Estimated by a model fitted to DFT

Task: estimate the ML-r2SCAN+rVV10 result for hexagonal V2AlC (10-10)/tetragonal CrO2 (110).
Answer: W_sep 2.79 J m-2